Neural-network predictions for possibly hypothetical materials (not first-principles results).

- Ba8Cu3Si4Ir (I4/mmm): ML-r²SCAN room-temperature resistivity 136 micro-ohm cm
- Ba2YAlV2O8 (Imm2): ML-HSE06 electronic part of the relative permittivity (εel) 4.29
- amorphous In47Al21Ga17Sn15 oxide: ML-r²SCAN (remark: a learned potential made the glass) static relative permittivity εr 13.7
- intermetallic LaAg₃Ga₂ (#65): ML-r²SCAN estimated bandgap energy 0.00 eV